Machine-learning estimates, not calculations

Calculations on Ti$_{2}$AlN (0001) deposited on ferroelectric orthorhombic ZrO$_{2}$ (210) with ML-predicted r2SCAN+rVV10 (remark: this method failed a lab check: work of separation) yield a work of separation of 2.41 J/m². Calculations on P42/nmc HfO2(001) on P4/nmm PbClF(001) with ML-predicted r2SCAN+rVV10 yield a work of separation of 0.33 J/m². Calculations on Ti$_{5}$Si$_{3}$ (0001) deposited on Nb$_{3}$Pt (111) with ML-predicted r2SCAN+rVV10 yield a work of separation of 4.79 J/m². Calculations on Nb$_{3}$Sn (110) deposited on Sr$_{3}$BiN (110) with ML-predicted r2SCAN+rVV10 (remark: this method failed a lab check: work of separation) yield a work of separation of 2.35 J/m². Calculations on Co$_{2}$MnSi (111) deposited on LaRh$_{2}$ (111) with ML-predicted r2SCAN+rVV10 yield a work of separation of 3.21 J/m². Calculations on ZrTe (10$\bar{1}$0) deposited on ZnSe (100) with ML-predicted r2SCAN+rVV10 (remark: this method failed a lab check: work of separation) yield a work of separation of 0.32 J/m². Calculations on TbHg (100) deposited on NdS (100) with ML-predicted r2SCAN+rVV10 yield a work of separation of 1.92 J/m². With ML-predicted r2SCAN+rVV10, we obtain for Ti$_{3}$AlN (100) deposited on K$_{2}$Te (110) (remark: this method failed a lab check: work of separation) a work of separation of 0.76 J/m².